Machine-learning estimates, not calculations

estimated r2SCAN+rVV10 gives a Cmcm YSi(010)/P63/mmc SrCuAs(11-20) junction (remark: this method failed a lab check: work of separation) a work of separation of 1.44 J/m².
estimated r2SCAN+rVV10 gives an I4/mcm Co2B(101)/Fm-3m HgF2(111) junction (remark: this method failed a lab check: work of separation) a work of separation of 2 J/m².
estimated r2SCAN+rVV10 gives Pnma TiB(101) on Fm-3m PbS(100) (remark: this method failed a lab check: work of separation) a work of separation of 3.24 J/m².
estimated r2SCAN+rVV10 predicts that Pd(001)/CaZrO3(001) (orthorhombic perovskite type) (remark: this method failed a lab check: a work of adhesion's change between two substrates) has a work of separation of 1.37 J/m².
estimated r2SCAN+rVV10 gives a Pnma NiSi(111)/P63/mmc Sr(0001) junction a work of separation of 2.25 J/m².
estimated r2SCAN+rVV10 gives a Fm-3m Au(110)/P21/c Pt5Se4(001) junction a work of separation of 1.43 J/m².
estimated r2SCAN+rVV10 predicts that Be(0001)/Pb-terminated PbTiO3(100) (tetragonal perovskite type) (remark: this method failed a lab check: a work of adhesion's change between two substrates) has a work of separation of 0.59 J/m².
estimated r2SCAN+rVV10 gives a Cmcm BaPdS2(110)/Pnma AlO2H(100) junction a work of separation of 0.44 J/m².
estimated r2SCAN+rVV10 predicts that a Pm-3m LaSn3(110)/Pnma NiGe(001) junction has a work of separation of 1.79 J/m².
estimated r2SCAN+rVV10 gives a P-31m Ta2N(10-10)/Pm-3m K3OI(110) junction (remark: this method failed a lab check: work of separation) a work of separation of 1.04 J/m².
estimated r2SCAN+rVV10 predicts that R-3 BaSnF6(11-20) on P-3m1 HfS2(0001) has a work of separation of 0.23 J/m².
estimated r2SCAN+rVV10 predicts that a C2/m NiPS3(001)/Fd-3m ZnFe2O4(111) junction has a work of separation of 0.65 J/m².